Surrogate-model predictions

ML-r2SCAN+rVV10 gives Pmmn Cu3Al(021) on R3m MoS2(0001) (remark: this method failed a lab check: work of separation) a work per unit area to separate the interface into two free surfaces of 0.7 J/m^2.

ML-r2SCAN+rVV10 gives a film of Ru(0001) [P6_3/mmc] on Ta2Te3(20-1) [C2/m] a work per unit area to separate the interface into two free surfaces of 1.4 J/m^2.

ML-r2SCAN+rVV10 gives a film of Ti2AlN(0001) [P6_3/mmc] on Co2MnGe(111) [Fm-3m] a work per unit area to separate the interface into two free surfaces of 5.2 J/m^2.

ML-r2SCAN+rVV10 gives a film of V2O5(001) [P2_1/m] on Ga2S3(010) [Cc] a work per unit area to separate the interface into two free surfaces of 0.4 J/m^2.

ML-r2SCAN+rVV10 gives Pa-3 PdAs2(111) on Fm-3m Co2MnSn(111) a work per unit area to separate the interface into two free surfaces of 3.4 J/m^2.

ML-r2SCAN+rVV10 gives P-6m2 WN(0001) on Cmcm LaRh(010) a work per unit area to separate the interface into two free surfaces of 3.9 J/m^2.

ML-r2SCAN+rVV10 gives a film of NbAs(101) [I4_1md] on Cd(0001) [P6_3/mmc] a work per unit area to separate the interface into two free surfaces of 1.4 J/m^2.

ML-r2SCAN+rVV10 gives a film of Li(100) [Im-3m] on TiSi2(010) [Fddd] a work per unit area to separate the interface into two free surfaces of 1.9 J/m^2.

ML-r2SCAN+rVV10 predicts that a film of Li3Sb(100) [Fm-3m] on NaBr(100) [Fm-3m] has a work per unit area to separate the interface into two free surfaces of 0.4 J/m^2.

ML-r2SCAN+rVV10 predicts that a film of ThNi2(10-10) [P6/mmm] on Mo3Te4(11-20) [R-3] has a work per unit area to separate the interface into two free surfaces of 1.9 J/m^2.

ML-r2SCAN+rVV10 predicts that P63/mmc Pm(0001) on P63/mmc Ta3AlC2(0001) has a work per unit area to separate the interface into two free surfaces of 3.4 J/m^2.

ML-r2SCAN+rVV10 gives a film of Ho2O3(110) [Ia-3] on BaZnF4(010) [Cmc2_1] a work per unit area to separate the interface into two free surfaces of 1 J/m^2.

ML-r2SCAN+rVV10 predicts that Sb(0001) on top of polar orthorhombic hafnia-type HfO2(100) (remark: this method failed a lab check: a work of adhesion's change between two substrates) has a reversible work per unit area to separate the interface into two free surfaces of 0.4 J/m^2.

ML-r2SCAN+rVV10 gives a film of Pa(110) [I4/mmm] on Li(100) [Im-3m] a work per unit area to separate the interface into two free surfaces of 2.4 J/m^2.

ML-r2SCAN+rVV10 gives a film of Mg(0001) [P6_3/mmc] on GeO2(10-10) [P3_121] (remark: this method failed a lab check: work of separation) a work per unit area to separate the interface into two free surfaces of 2.8 J/m^2.

ML-r2SCAN+rVV10 gives a film of Nb3Au(110) [Pm-3n] on GeS(001) [Pnma] (remark: this method failed a lab check: work of separation) a work per unit area to separate the interface into two free surfaces of 3.2 J/m^2.

ML-r2SCAN+rVV10 gives a film of GaN(110) [F-43m] on Na2S(111) [Fm-3m] a work per unit area to separate the interface into two free surfaces of 0.6 J/m^2.

ML-r2SCAN+rVV10 predicts that a film of Cs2S3(010) [Cmc2_1] on LiCl(100) [Fm-3m] has a work per unit area to separate the interface into two free surfaces of 0.2 J/m^2.

ML-r2SCAN+rVV10 predicts that a film of Mo2B(101) [I4/mcm] on Ga(001) [Cmce] has a work per unit area to separate the interface into two free surfaces of 3.5 J/m^2.

ML-r2SCAN+rVV10 predicts that Pm-3m LaZn(110) on Fm-3m HfO2(110) (remark: this method failed a lab check: work of separation) has a work per unit area to separate the interface into two free surfaces of 2.7 J/m^2.

ML-r2SCAN+rVV10 gives Pm-3m Sr3BiN(110) on R3c BiAlO3(11-20) a work per unit area to separate the interface into two free surfaces of 1.7 J/m^2.

ML-r2SCAN+rVV10 gives a film of NiSi(111) [Pnma] on Mo3B2(100) [P4/mbm] a work per unit area to separate the interface into two free surfaces of 5.2 J/m^2.

ML-r2SCAN+rVV10 gives a film of Co2MnAl(111) [Fm-3m] on CaZn2As2(0001) [P-3m1] (remark: this method failed a lab check: work of separation) a work per unit area to separate the interface into two free surfaces of 2.8 J/m^2.

ML-r2SCAN+rVV10 gives a film of Ca(111) [Fm-3m] on CdTe(100) [F-43m] (remark: this method failed a lab check: work of separation) a work per unit area to separate the interface into two free surfaces of 1.5 J/m^2.